Values estimated by a neural network.

Within ML-r²SCAN, the (100) surface of CuSb3 (Pnma) is found to have a surface energy of 0.30 J/m². C12H8Cl2Rh4Ni (No. 43) was studied in ML-r2SCAN+rVV10, where its energy of formation equals -0.03 eV per atom. Al2O3(01-12) [R-3c] on Sr4As2O(001) [I4/mmm], coincidence cell 2 was studied in ML-r2SCAN+rVV10 with HSE06 band edges, where its valence offset (film less substrate) equals -3.85 eV. Within ML-r2SCAN+rVV10 with HSE06 band edges, PbTe(100) [Fm-3m] on RuP2(101) [Pnnm] is found to have a valence offset (film less substrate) of -0.06 eV.